Ba5Nb6O18 [C2/m, #12] | ML-r2SCAN | formation energy from the elements: -3.13 eV atom⁻¹